According to ML-r2SCAN, tetragonal Zr3B2 [P4/mbm] has a volume of 15.4 Å³/atom.